Estimates, from a fitted model

# ML-estimated formation enthalpy [eV per atom]; ML-estimated volume per atom [Å³]; ML-estimated rigidity modulus [GPa]; ML-estimated highest phonon frequency [cm⁻¹]; ML-estimated Debye temperature [K]
La₁.₉Nd₀.₁C₂.₉₄₆ -0.34, 17.22, 43.3, 1202, 345
Pd₄La₃ -0.89, 23.1, 19.2, 163, 175
LiCu -0.05, 13.30, 17.4, 384, 283
PdCs₂Se₃Br₁₂Cl₄ -0.69, 32.6, 5.8, 334, 121
TmOF -4.23, 12.67, 74, 540, 401
Sb2Sn2Te5 -0.24, 32.0, 17.3, 155, 168
BaSiMoGeS₇ -1.08, 23.4, 18.7, 597, 253
MgTe₄ -0.38, 31.4, 18.1, 218, 189
Ni₇La₆Ge₁₆ -0.70, 18.44, 51, 263, 327
NiB₂H₈ -0.02, 8.59, 10.8, 2835, 360
GaNaCl₄ -1.65, 27.2, 5.7, 379, 178
TiKS₂O₈ -2.13, 13.80, 24.6, 1236, 386
GaCs₃Cl₆ -2.03, 34.2, 5.8, 313, 138
InClO -1.70, 19.05, 22.0, 600, 242
K3Hg2F7 -2.26, 17.87, 12.9, 416, 211
Tm₅Sb -0.50, 28.5, 31.9, 158, 196
P₀.₆₇₉Ba₀.₂₉₁S₂ -0.84, 24.9, 11.3, 598, 220
GaYSb₂ -0.71, 25.5, 31.1, 193, 246
Br₁₃Ca₂Ga₃ -1.48, 32.9, 6.7, 311, 138
AgCs₃Se₂ (P2₁/c) -1.09, 42.9, 5.6, 193, 106
Ho₁₂CuO₁₉ -3.73, 13.86, 68, 666, 397
SiGa -0.01, 19.12, 46.8, 380, 387
ZnMnNi₂ -0.24, 12.34, 48.4, 254, 329
Sr₃Sb₂FeO₉ -2.42, 12.97, 58, 754, 422